Estimates for ideal, clean interfaces

| formula | theory | remark | ideal work of separation [J/m2] |
|---|---|---|---|
| Pm-3m NdB6(111) on P63/mmc Ti3Al(20-21) | surrogate r2SCAN+rVV10 | - | 3.1 |
| Ca(111)/Sc-terminated aluminium diboride-structured ScB2(11−21) stack | surrogate r2SCAN+rVV10 | this method has passed no lab check, and failed one on pairs that react | 1.36 |
| tetragonal Mo2B(001)/cubic Ni3Si(100) stack | surrogate r2SCAN+rVV10 | - | 6.27 |
| Pm-3m CsPbF3(100) on R-3c IrF3(10-14) | surrogate r2SCAN+rVV10 | - | 1.3 |
| Na(110)/MnP-structured NiGe(011) stack | surrogate r2SCAN+rVV10 | this method has passed no lab check, and failed one on pairs that react | 1.47 |
| cubic YSb(100)/cubic CsBr(110) stack | surrogate r2SCAN+rVV10 | this method failed a lab check: work of separation | 0.28 |
| tetragonal FePt(100)/hexagonal ZrB2(0001) stack | surrogate r2SCAN+rVV10 | - | 4.95 |
| hexagonal MoP(0001)/trigonal AlPO4(0001) stack | surrogate r2SCAN+rVV10 | this method failed a lab check: work of separation | 2.19 |
| cubic YMg(110)/monoclinic Ni5Ge3(100) stack | surrogate r2SCAN+rVV10 | - | 3.32 |
| tetragonal Sr2TiO4(001)/cubic Si(111) stack | surrogate r2SCAN+rVV10 | - | 1.57 |
| tetragonal In(101)/rhombohedral Ba2NF(10-14) stack | surrogate r2SCAN+rVV10 | this method failed a lab check: work of separation | 1.04 |
| orthorhombic Sb2Se3(100)/tetragonal Cu2HgGeS4(001) stack | surrogate r2SCAN+rVV10 | - | 0.33 |
| monoclinic TaON(100)/cubic Xe(111) stack | surrogate r2SCAN+rVV10 | - | 0.25 |
| orthorhombic LaBO3(011)/tetragonal LuPO4(110) stack | surrogate r2SCAN+rVV10 | - | 0.82 |
| tetragonal Zr2Si(101)/orthorhombic Ru4Si3(001) stack | surrogate r2SCAN+rVV10 | - | 3.9 |
| Al(001)/rock salt-structured HfN(110) stack | surrogate r2SCAN+rVV10 | this method has passed no lab check, and failed one on pairs that react | 3.03 |